Estimated by a model fitted to DFT

| formula | system | theory | result |
|---|---|---|---|
| theta-Al2O3 | Br-Mg pair (Br_O–Mg_Al) | ML-estimated HSE06 | association energy (Br_O²⁺ + Mg_Al⁰ -> (Br_O–Mg_Al)²⁺, energy released on pairing) 1.46 eV |
| wurtzite BeO | Re-S pair (Re_Be–S_O) | surrogate HSE06 | association energy (E_F at the VBM, energy released on pairing) -1.78 eV |